## KLi2Sr4Mn2H15 (#194), temperature: 300
ML-r²SCAN results
direction-averaged phonon thermal conductivity of the isotopically pure crystal at room temperature from the Boltzmann transport equation with r2SCAN: 3.5 W m-1 K-1